Estimates, from a fitted model

Columns: ML-estimated forbidden gap [electron-volts]; ML-estimated optical dielectric constant; ML-estimated Debye temperature [K]
Al<sub>4</sub>SnSe<sub>7</sub> is 2.94 5.9 228
AlAg<sub>4</sub>SbS<sub>5</sub> is 2.08 6.7 181
La2FeIrO6 (P21/c) is 0.98 6.0 351
ZnHf<sub>2</sub>(PO<sub>5</sub>)<sub>2</sub> is 6.30 3.21 464
KErI<sub>3</sub> is 1.42 4.21 116
Hg<sub>2</sub>EuSbO<sub>6</sub> is 3.04 4.59 293
Mg0.16Cu0.84O is 1.33 6.6 396
Sn<sub>0.3</sub>Al<sub>0.7</sub>O<sub>2</sub> is 5.41 3.33 721
SmCdAgTe<sub>3</sub> is 1.12 9.4 167
Ba<sub>3</sub>Yb<sub>2</sub>(PS<sub>4</sub>)<sub>4</sub> (Pbcn) is 2.50 4.66 234
CuGaS<sub>1.1</sub>Se<sub>0.9</sub> is 2.11 7.0 302
RbSiB3SeO9 is 5.61 2.71 450
Gd3Ta0.6Nb0.4S3O4 is 2.30 6.0 341
Sr<sub>8</sub>SnGe<sub>2</sub>Sb<sub>4</sub>S<sub>20</sub> is 2.07 5.8 247
Zr<sub>2</sub>MnNi<sub>2</sub>GeO<sub>10</sub> is 2.39 4.69 539
Cs<sub>0.8</sub>Rb<sub>0.2</sub>YbSe<sub>2</sub> is 2.05 5.2 171